Output of a DFT surrogate for materials that may not exist (not calculations).

NbTaGaO6 in P4_2nm, No. 102 / ML-r2SCAN and HSE06 / largest thickness coupling k2: 0.37 %
Al6Zn4O12Te in I-43m, No. 217 / ML-r2SCAN meta-GGA / largest thickness coupling k2: 0.19 %
ZnCaSrSb2 in Cmc2_1, No. 36 / ML-r2SCAN+rVV10 and r2SCAN / largest thickness coupling k2: 6.10 %
AlCrSm3S7 in P6_3, No. 173 / ML-r2SCAN and HSE06 / largest thickness coupling k2: 7.10 %
Hf4Ca3SrO12 in Pm, No. 6 / ML-r2SCAN meta-GGA / largest thickness coupling k2: 0.14 %
V2SnSr3O9 in P6_3mc, No. 186 / ML-r2SCAN+U and HSE06 / largest thickness coupling k2: 3.06 %
Cd5TeS4 in P3m1, No. 156 / ML-r2SCAN+rVV10 and r2SCAN / largest thickness coupling k2: 2.22 %
CdZrAs2 in I-42d, No. 122 / ML-r2SCAN meta-GGA / largest thickness coupling k2: 0.00 %
SrCaMnInO5 in C2 / ML-r2SCAN+U and HSE06 / largest thickness coupling k2: 2.34 %
ZrGeTe3S in Cmc2_1, No. 36 / ML-r2SCAN+rVV10 and r2SCAN / largest thickness coupling k2: 2.12 %
Ni16GaAl7Sb8O48 in P2_1, No. 4 / ML-r2SCAN meta-GGA / largest thickness coupling k2: 0.17 %
Zn2(SO4)(PoO3) in P21 / ML-r2SCAN meta-GGA / largest thickness coupling k2: 5.99 %
InCo2Nb2Sb in I-42d, No. 122 / ML-r2SCAN meta-GGA / largest thickness coupling k2: 3.70 %
PuCe3O4Cl4 in P2_1, No. 4 / ML-r2SCAN+U and HSE06 / largest thickness coupling k2: 1.36 %
Ga4ZnSrO8 in Imm2, No. 44 / ML-r2SCAN meta-GGA / largest thickness coupling k2: 13.04 %
AlMnEr3S7 in P6_3, No. 173 / ML-r2SCAN and HSE06 / largest thickness coupling k2: 6.73 %